Machine-learning estimates, not calculations

Compound  Space group  System  Theory  Remark  Result
cubic Y2O3  Ia-3  In-As pair (In_Y–As_Y)  ML-estimated HSE06  shallow levels aren't counted  (0/2+) level relative to the valence band maximum 2.76 eV
tetragonal SrTiO3  I4/mcm  K on Sr's site next to N on O's site  ML-predicted HSE06  shallow levels aren't counted  (3+/4+) level relative to the valence band maximum 1.11 eV
HfZrO4  Pc  Lu-C pair (Lu_Zr–C_O), long-range-ordered alloy  ML-predicted HSE06  shallow levels aren't counted  (3-/-) level relative to the valence band maximum 3.43 eV
wurtzite ZnO  P63mc  Zr-Y pair (Zr_Zn–Y_Zn)  ML-HSE06  shallow levels aren't counted  (2+/3+) level relative to the valence band maximum 2.22 eV
α-quartz SiO2  P3221  Si-C pair (Si_O–C_O)  ML-estimated HSE06  shallow levels aren't counted  (+/2+) level relative to the valence band maximum 2.43 eV
m-HfO2  -  Se-F pair (Se_O–F_O)  ML-estimated HSE06  shallow levels aren't counted  (+/3+) level relative to the valence band maximum 1.63 eV
h-BN  P63/mmc  Cu-vacancy pair (Cu_i–Vac_B)  ML-estimated HSE06  shallow levels aren't counted  (0/+) level relative to the valence band maximum 1.14 eV
4H-SiC  P63mc  F-Zn pair (F_i–Zn_C)  ML-estimated HSE06  shallow levels aren't counted  (+/2+) level relative to the valence band maximum 0.17 eV